Formula, Space group, Method, Result
Mg2MnO2(GaO3), No. 55, ML-r2SCAN+U shifted to the HSE06 gap, birefringence Δn at long wavelengths 0.119
Li3PuS4(SH)2, No. 43, ML-r²SCAN, energy separation to the next valence band of the same spin 0.022 eV
Zn2HfSnO6, No. 12, ML-HSE06, predicted minimum direct band gap 4.14 eV
Ce2Ni4InAs3, No. 115, ML-r²SCAN, λ at the reflectance dip 470 nm